Estimates for ideal, clean interfaces

Q: What does surrogate r²SCAN+rVV10 give for P42/mnm CoGa3(100) on Fdd2 Ba3P4(100) (remark: this method failed a lab check: work of separation)?
A: The work of separation is 1.66 J/m².

Task: estimate the surrogate r²SCAN+rVV10 result for Pm-3m YAg(111) on F-43m BP(110) (remark: this method failed a lab check: work of separation).
Answer: work of separation 2.25 J/m²

Q: What does surrogate r²SCAN+rVV10 give for NbP(001)/CaTe(100) (remark: this method failed a lab check: work of separation)?
A: The work of separation is 1.39 J/m².

Q: What does surrogate r²SCAN+rVV10 give for NiS(11-20)/FeNi3(110)?
A: The work of separation is 3.28 J/m².